Estimates for ideal, clean interfaces

P-3m1 CaMg2As2(0001) on P-62m CaAgAs(10-10) was studied in ML-predicted r2SCAN+rVV10, where its work of separation W_sep equals 1.42 J/m^2.